La3TeC6N3 (space group P4mm, no. 99) was studied in ML-r²SCAN, where its ρ(300 K) equals 36.6 μΩ cm.

Ta2AsS10 (space group P2_12_12, no. 18) was studied in ML-r²SCAN, where its electron band mass equals 1.69 m_0.

Be(0001) bonded to GeO2(101) (rutile structure) was studied in ML-r2SCAN+rVV10 with HSE06 band edges, where its Schottky barrier Φ_n equals 0.29 eV.

P-31m PbSb2O6(11-20) covered by Pm-3m FeRh(110) was studied in ML-r2SCAN+rVV10 with HSE06 band edges (remark: this method failed a lab check), where its Schottky barrier Φ_n equals 1.05 eV.